# Learned estimates of DFT results for known or invented materials (not first-principles results)

## monoclinic CsFeO2 [P21]
ML-DFT-HSE06 results
ion-clamped dielectric constant: 3.46

## Cu2PoO4 [I41/a]
ML-HSE06, on the structure from r2SCAN+U results
ion-clamped dielectric constant: 6.54

## rhombohedral InO12Re3 [R3m]
ML-r2SCANh results
ion-clamped dielectric constant: 2.62

## orthorhombic F7Ga3H14Sn3 [Pnnm]
ML-DFT-HSE06 results
ion-clamped dielectric constant: 2.74

## monoclinic BaO6Sr2U [P21/c]
ML-DFT-HSE06 results
ion-clamped dielectric constant: 3.51

## monoclinic Be2CdS3 [Pm]
ML-DFT-HSE06 results
ion-clamped dielectric constant: 5.07

## tetragonal dibarium ferrite (Ba2Fe2O5) [P4/mmm]
ML-DFT-HSE06 results
ion-clamped dielectric constant: 4.87

## triclinic CrMo2NaO8 [P-1]
ML-r2SCAN+U and HSE06 results
ion-clamped dielectric constant: 3.57